However they are worded, all statements below give machine-learned estimates of the named method's results, not calculations or measurements. Some random noise has been added.

Note on the interface between Au(001) and ReB₂(10-10) (rhenium diboride structure) containing 4.6 carbon atoms per square nanometre (remark: not checked against measurements): interfacial work of separation with surrogate r2SCAN meta-GGA is about 2.0 J/m^2.
Evaluating the relaxed work of separation (cost per unit area of detaching the film, with the impurity on the more favourable face) for a film of Sn(100) on MoO₂(010) (tugarinovite structure) with 5.6 carbon atoms per square nanometre at the interface (remark: not checked against measurements) with surrogate r2SCAN meta-GGA gives 0.25 J/m^2.
At the surrogate r2SCAN meta-GGA level, the relaxed adhesion energy (work per area to split the interface, minimized over which surface keeps the impurity) for Cr(110) on NiGe(011) (MnP structure) with nitrogen at 5.6 atoms per nm² trapped beneath the film (remark: not checked against measurements) is 1.78 J/m^2.
The relaxed work of separation (impurity left on the energetically preferred surface) that surrogate r2SCAN meta-GGA assigns to Au(001) on WO₃(001) (monoclinic tungsten trioxide structure) with carbon at an areal density of 9.2 nm^-2 where the two meet (remark: not checked against measurements) is 0.31 J/m^2.
At the surrogate r²SCAN+rVV10 level, the film-substrate work of separation (including relaxation, with the impurity remaining on the surface where it is more stable) for Cu(111) on LiTaO₃(10-10) (lithium niobate structure) with 2.1 atoms/nm² of fluorine where the two meet (remark: this method failed a lab check: a work of adhesion's change between two substrates) is 0.85 J/m^2.
What does surrogate r2SCAN meta-GGA give for the relaxed separation work (lower of the values for leaving the impurity on the film or on the substrate) of Pd(001) in contact with In₂O₃(110) (bixbyite structure) across an interface containing 6.9 silicon atoms per square nanometre (remark: not checked against measurements)? 2.1 J/m^2.
The surrogate r2SCAN meta-GGA functional places the relaxed work of separation (impurity left on the energetically preferred surface) for Ag(111) in contact with Ti-ended Ti₅Si₃(0001) (Mn5Si3 structure) across an interface containing magnesium at an areal density of 6.3 nm^-2 (remark: not checked against measurements) at 2.4 J/m^2.
For a system consisting of Cd(0001) on RhSi(001) (FeSi structure) with nitrogen at a coverage of 0.27 ML between them (remark: not checked against measurements), the surrogate r2SCAN meta-GGA work of separation (relaxed, with the impurity staying on whichever surface gives the lower energy) is 0.74 J/m^2.
